Machine-learning estimates, not calculations

Compound & Symmetry & Case & Functional & Remark & Result \\
\hline
o-hafnium(IV) oxide & Pca2$_{1}$ & Hf vacancy complexed with a substitutional Lu impurity at the Hf site & estimated HSE06 & shallow levels aren't counted & (0/−1) level relative to the valence band maximum 1.08 eV \\
hafnon (hafnium(IV) silicate) & - & substitutional Y impurity at the Hf site complexed with a substitutional Mo impurity at the Hf site & ML-HSE06 & shallow levels aren't counted & (−2/−3) level relative to the valence band maximum 6.66 eV \\
antiferrodistortive strontium titanium trioxide & - & substitutional F impurity at the O site complexed with a substitutional C impurity at the O site & surrogate HSE06 & shallow levels aren't counted & (+5/+1) level relative to the valence band maximum 2.6 eV \\
sinoite (disilicon dinitride oxide) & - & substitutional Se impurity at the N site complexed with a substitutional Fe impurity at the Si site & ML-predicted HSE06 & shallow levels aren't counted & (−1/−3) level relative to the valence band maximum 6.27 eV \\
Si (elemental silicon) & - & Na at an interstitial site complexed with substitutional Zn & ML-HSE06 & shallow levels aren't counted & (0/−1) level relative to the valence band maximum 0.26 eV \\
hexagonal lanthanum sesquioxide & - & substitutional P impurity at the O site complexed with a substitutional F impurity at the O site & surrogate HSE06 & shallow levels aren't counted & (+4/+2) level relative to the valence band maximum 2.24 eV \\
tetragonal ZrSiO$_{4}$ (zirconium(IV) silicate) & I4$_{1}$/amd & vanadium at an interstitial site complexed with an O vacancy & ML-HSE06 & shallow levels aren't counted & (+3/+2) level relative to the valence band maximum 2.43 eV \\
bixbyite yttrium sesquioxide & - & Li at an interstitial site complexed with a substitutional Hf impurity at the Y site & surrogate HSE06 & shallow levels aren't counted & (0/−1) level relative to the valence band maximum 5.56 eV \\
wurtzite AlN & P63mc & Ag on Al's site next to Be on Al's site & ML-HSE06 & shallow levels aren't counted & (−1/−2) level relative to the valence band maximum 1.71 eV \\
GaN (gallium mononitride) & - & C at an interstitial site complexed with a substitutional In impurity at the Ga site & ML-HSE06 & shallow levels aren't counted & (0/−1) level relative to the valence band maximum 2.95 eV \\
Ge (germanium) & - & Zn–vacancy pair & surrogate HSE06 & shallow levels aren't counted & (0/−1) level relative to the valence band maximum 0.06 eV \\
cubic boron monoarsenide & - & substitutional Sn impurity at the B site complexed with a substitutional Mo impurity at the B site & ML-HSE06 & shallow levels aren't counted & (+3/+2) level relative to the valence band maximum 0.08 eV \\